Machine-learning estimates, not calculations

crystal & functional & remark & ideal work of separation [J m-2] \\
\hline
Sn (100) (I41/amd) deposited on Ru (10-10) (P63/mmc) & surrogate r2SCAN+rVV10 & - & 3.46 \\
CoSn (10-10) (P6/mmm) deposited on Rh (100) (Fm-3m) & surrogate r2SCAN+rVV10 & - & 4.45 \\
Pt5Se4 (001) (P21/c) deposited on RhSi (100) (P213) & surrogate r2SCAN+rVV10 & - & 1.59 \\
C2/c ZnSiO3(010) on I4/mmm OsAl2(101) & surrogate r2SCAN+rVV10 & - & 1.69 \\
BaMoO3 (110) (Pm-3m) deposited on SrF2 (110) (Fm-3m) & surrogate r2SCAN+rVV10 & this method failed a lab check: work of separation & 0.87 \\
Cs2S (001) (Pnma) deposited on BiOBr (001) (P4/nmm) & surrogate r2SCAN+rVV10 & - & 0.31 \\
Cu2CdSiTe4 (001) (I-42m) deposited on CdSe (100) (F-43m) & surrogate r2SCAN+rVV10 & - & 0.97 \\
Nb (110) on Al-terminated aluminium diboride-structured AlB2 (0001) & surrogate r2SCAN+rVV10 & this method has passed no lab check, and failed one on pairs that react & 4.14 \\
Li2CN2 (101) (I4/mmm) deposited on BaNiF6 (11-20) (R-3m) & surrogate r2SCAN+rVV10 & - & 0.76 \\
I41md TaAs(001) on Fm-3m SrF2(111) & surrogate r2SCAN+rVV10 & this method failed a lab check: work of separation & 0.38 \\
P-3m1 Ge2Sb2Te5(0001) on P42/mnm SnO2(101) & surrogate r2SCAN+rVV10 & - & 0.47 \\
ZrGe (010) (Pnma) deposited on NbTe2 (10-1) (C2/m) & surrogate r2SCAN+rVV10 & - & 1.18 \\
YSi (001) (Cmcm) deposited on Si3N4 (10-10) (P63/m) & surrogate r2SCAN+rVV10 & this method failed a lab check: work of separation & 2.42 \\
BeTe (111)B (F-43m) deposited on CdCl2 (0001) (R-3m) & surrogate r2SCAN+rVV10 & - & 0.11 \\
RuAl(110) on W2B(101) (CuAl2 structure) & surrogate r2SCAN+rVV10 & this method has passed no lab check, and failed one on pairs that react & 4.78 \\
Co2MnAl (111) (Fm-3m) deposited on MgCl2 (0001) (P-3m1) & surrogate r2SCAN+rVV10 & this method failed a lab check: work of separation & 0.31 \\
ZrB2 (11-20) (P6/mmm) deposited on Si (100) (Fd-3m) & surrogate r2SCAN+rVV10 & this method failed a lab check: work of separation & 3.23 \\
P63/mmc Nb2AlC(0001) on F-43m InP(111)B & surrogate r2SCAN+rVV10 & this method failed a lab check: work of separation & 3.73 \\
FePt (101) (P4/mmm) deposited on LaGa2 (0001) (P6/mmm) & surrogate r2SCAN+rVV10 & - & 2.99 \\
SrGa4 (103) (I4/mmm) deposited on CuPN2 (101) (I-42d) & surrogate r2SCAN+rVV10 & this method failed a lab check: work of separation & 2.24 \\
GeTe (111) (Fm-3m) deposited on ZnO (10-10) (P63mc) & surrogate r2SCAN+rVV10 & - & 0.71 \\
Gd2BiO2 (001) (I4/mmm) deposited on RbTmS2 (10-11) (R-3m) & surrogate r2SCAN+rVV10 & this method failed a lab check: work of separation & 1.44 \\
ThGe (100) (Fm-3m) deposited on CsPbF3 (100) (Pm-3m) & surrogate r2SCAN+rVV10 & this method failed a lab check: work of separation & 1.03 \\
Pt3Ge (112) (I4/mcm) deposited on ThNi2 (10-11) (P6/mmm) & surrogate r2SCAN+rVV10 & - & 3.9 \\